{"compound": "a-SiO2/a-HfO2 (oxide layer: 50% Tm + 50% Be)", "method": "ML-r2SCAN meta-GGA", "remark": "a learned potential made the glass; this method failed a lab check; the HfO2 is largely crystalline", "threshold shift [V]": -0.14}
{"compound": "TaTe2Cl6", "space_group": "P-1", "method": "ML-HSE06 hybrid DFT", "predicted band gap [eV]": 1.4}
{"compound": "a-(PbO)0.72(SiO2)0.19(MgO)0.09", "method": "ML-r2SCAN+rVV10", "remark": "a learned potential made the glass", "density [g/cm³]": 7.1}
{"compound": "F6UZn", "space_group": "Fm-3m", "method": "ML-r2SCAN meta-GGA", "mean electron mass [m_e]": 14}
{"compound": "cubic LiBr(100)/trigonal SnS2(0001) interface", "method": "ML-r2SCAN+rVV10 with HSE06 band edges", "valence offset (film less substrate) [eV]": 0.2}
{"compound": "Bi3Se5(001) slab", "space_group": "Pmmn", "method": "ML-r2SCAN meta-GGA", "work function [eV]": 5.0}
{"compound": "CrCu8Te8", "space_group": "P-43m", "method": "ML-r2SCAN+rVV10", "shear modulus [GPa]": 18}
{"compound": "AlSe3Si", "space_group": "P-31m", "system": "antisite Se on the Si sublattice (SeSi)", "method": "ML-r2SCAN+rVV10 with HSE06 band edges", "remark": "further charges may be stable", "transition level above valence band (+1/0) [eV]": 0.7}
{"compound": "Fe5GaTi6(103) slab", "space_group": "Immm", "method": "ML-r2SCAN meta-GGA", "surface energy [J/m2]": 2.3}
{"compound": "Ga2TiO5", "space_group": "Cmcm", "system": "interstitial H", "method": "ML-HSE06 hybrid DFT", "remark": "further charges may be stable", "transition level above valence band (0/-1) [eV]": 4.5}
{"compound": "TiTe2 contact to PdS2 monolayer", "method": "ML-r2SCAN+rVV10 with HSE06 band edges", "remark": "this method failed a lab check", "electron barrier [eV]": 1.0}
{"compound": "GdLaSe3(0001) slab", "space_group": "R-3", "method": "ML-r2SCAN meta-GGA", "surface energy [J/m2]": 0.3}
{"compound": "Rh4YZr3(11-20) slab", "space_group": "R-3m", "method": "ML-DFT (PBEsol)", "surface energy [J/m2]": 1.5}
{"compound": "film of hexagonal NiAs(10-10) on rhombohedral RbPrSe2(10-14)", "method": "ML-r2SCAN+rVV10", "remark": "this method failed a lab check", "work of separation [J/m²]": 0.5}
{"compound": "Nb2Pd3Se8", "space_group": "Pbam", "system": "Pd self-interstitial (Pd(i))", "method": "ML-r2SCAN with HSE06 band edges", "remark": "further charges may be stable", "transition level above valence band (+1/0) [eV]": 0.4}
{"compound": "TbCd", "space_group": "Pm-3m", "system": "(211) surface", "method": "ML-r2SCAN meta-GGA", "work function [eV]": 3.3}
{"compound": "TiMg8Sn7N16", "space_group": "I-4", "method": "ML-r2SCANh", "predicted band gap [eV]": 2.6}
{"compound": "MnIr", "space_group": "Pnma", "system": "(010) surface", "method": "ML-RPBE", "adsorption energy of O by RPBE [eV]": -0.2}
{"compound": "ordered In0.5Ga0.5P", "space_group": "P-4m2", "system": "N at the P position (NP)", "method": "ML-HSE06 hybrid DFT", "remark": "further charges may be stable", "transition level above valence band (0/-1) [eV]": 1.9}
{"compound": "CuNi2Pd5", "space_group": "I4/mmm", "method": "ML-r2SCAN meta-GGA", "predicted band gap [eV]": 0.0}
{"compound": "Ga2Mg6Zn", "space_group": "C2/m", "method": "ML-r2SCAN meta-GGA", "plasma frequency [eV]": 7.0}
{"compound": "6H-SiC(0001) covered by RhO2", "method": "ML-r2SCAN with HSE06 band edges", "remark": "this method failed a lab check", "electron barrier [eV]": 1.6}
{"compound": "O4ThV", "space_group": "I4_1/amd", "method": "ML-r2SCAN meta-GGA", "predicted band gap [eV]": 0.4}
{"compound": "BeHfS5Sr2", "space_group": "Cmc2_1", "system": "antisite Hf on the Sr sublattice (HfSr)", "method": "ML-HSE06 hybrid DFT", "remark": "further charges may be stable", "transition level above valence band (0/-1) [eV]": 2.5}
{"compound": "AlB2 (aluminium diboride)", "space_group": "P6/mmm", "system": "(11-20) slab", "method": "ML-RPBE", "adsorption energy of H by RPBE [eV]": -0.4}
{"compound": "amorphous Si72N28 at 2.488 g/cm³", "method": "ML-r2SCAN meta-GGA", "remark": "a learned potential made the glass", "static dielectric constant": 14}
{"compound": "AgMn2N2Zr2", "space_group": "P4/nmm", "method": "ML-DFT (PBEsol)", "phonon-limited resistivity at 300 K [μΩ cm]": 46}
{"compound": "B1 neodymium monosulfide", "method": "ML-r2SCAN meta-GGA", "shear modulus [GPa]": 44}
{"compound": "a-Sr0.6Si0.22Y0.18O1.04N0.18", "method": "an ML model of a learned potential", "density [g/cm³]": 4.2}
{"compound": "C7H13Cl3HgN2", "space_group": "Cc", "system": "carriers: holes", "method": "ML-HSE06 with spin-orbit coupling where it matters, averaged at 300 K, over all directions", "mean hole mass in HSE06 [mₑ]": 5}
{"compound": "a-B0.53Si0.43La0.04O0.89N0.55", "method": "ML-r2SCAN+rVV10", "remark": "a learned potential made the glass", "density [g/cm³]": 2.4}
{"compound": "Ag3CaRu3Si2Zr(001) slab", "space_group": "Pmma", "method": "ML-r2SCAN meta-GGA", "work function [eV]": 3.1}